Surrogate-model predictions

CaTa2F12 [P-4m2, No. 115]
functional: ML-r2SCAN+rVV10 shifted to the HSE06 gap
direct absorption onset at α = 10 μm⁻¹: 8.50 eV

gadolinium orthotantalate [I41/amd, No. 141]
functional: ML-r2SCAN shifted to the HSE06 gap
direct absorption onset at α = 10 μm⁻¹: 6.68 eV

CuAg5Br4 [Cm, No. 8]
functional: ML-r2SCAN shifted to the HSE06 gap
direct absorption onset at α = 10 μm⁻¹: 2.52 eV

CdCs2GeTe4 [I-42m, No. 121]
functional: ML-r2SCAN+rVV10 shifted to the HSE06 gap
direct absorption onset at α = 10 μm⁻¹: 2.45 eV

Ni2CrV3Sr6O24 [P1, No. 1]
functional: ML-r2SCAN+U shifted to the HSE06 gap
direct absorption onset at α = 10 μm⁻¹: 2.75 eV

HfBa2Te4 [P21/m, No. 11]
functional: ML-r2SCAN+rVV10 shifted to the HSE06 gap
direct absorption onset at α = 10 μm⁻¹: 2.76 eV

Hg3CsBr7 [C2/m, No. 12]
functional: ML-r2SCAN+rVV10 shifted to the HSE06 gap
direct absorption onset at α = 10 μm⁻¹: 3.68 eV

Ba2Si3Te4Se4 [I212121, No. 24]
functional: ML-r2SCAN+rVV10 shifted to the HSE06 gap
direct absorption onset at α = 10 μm⁻¹: 3.01 eV

URaO4 [Pbcm, No. 57]
functional: ML-r2SCAN shifted to the HSE06 gap with spin–orbit coupling
direct absorption onset at α = 10 μm⁻¹: 4.60 eV

ordered Sn0.5Ge0.5O [R3m, No. 160]
functional: ML-r2SCAN+rVV10 shifted to the HSE06 gap
direct absorption onset at α = 10 μm⁻¹: 3.31 eV

SnGa4As2Se [I-42m, No. 121]
functional: ML-r2SCAN+rVV10 shifted to the HSE06 gap
direct absorption onset at α = 10 μm⁻¹: 2.06 eV

In15Fe2Rh15O48 [P21]
functional: ML-r2SCAN+U shifted to the HSE06 gap
direct absorption onset at α = 10 μm⁻¹: 3.30 eV

Na2PtSe2O6 [C2/m, No. 12]
functional: ML-r2SCAN shifted to the HSE06 gap
direct absorption onset at α = 10 μm⁻¹: 4.85 eV

Zr2Be3Te2Se5 [Pmn21]
functional: ML-r2SCAN+rVV10 shifted to the HSE06 gap
direct absorption onset at α = 10 μm⁻¹: 2.05 eV

TiCs2I5Cl [I4mm, No. 107]
functional: ML-r2SCAN+rVV10 shifted to the HSE06 gap
direct absorption onset at α = 10 μm⁻¹: 2.13 eV

GaAlS3 [C2/m, No. 12]
functional: ML-r2SCAN+rVV10 shifted to the HSE06 gap
direct absorption onset at α = 10 μm⁻¹: 4.18 eV